Estimates, from a fitted model

ML-estimated band gap [eV]
NdBi2Cl0.85I0.15O4: 2.3
Li0.97Zn0.03Ga0.1Si1.9N3: 5.9
Na1.44K0.56AgScCl6: 3.9
Ca3 Cl1 Ga1 Mn3 O10: 2.1
Al0.9In0.1P0.55Sb0.45: 1.6
GeIF3: 4.2
S4 Se1 W1 Yb2: 1.0
Cl9 K2 Re1: 1.9
K1 Tb1 Te2: 2.2
Zr3Sn2S8: 1.3
Zn0.96Sb2MoNi0.04O7: 3.0
In4 Mn3 O14 Sb2: 2.2
Zn0.25Cd0.75F2: 6.6
Ba1 Os1 S5 Si1: 1.2
RbH12C4S2Br4: 4.3
IO3F [P1]: 3.3
Mn1 Na1 O4 Rh1: 1.2
Ba0.3Ca0.7La2ZnO5: 4.7
As1 O3 Pb1 Tl1: 2.5
Al0.96In0.04N: 5.5
CsTl0.9Cl1.5F1.5: 2.9
RbCuPd0.92Na0.08F5: 2.5
K3Sc2V3Ge2O16: 3.1
Zn0.95S0.85Ga0.05P0.15: 2.8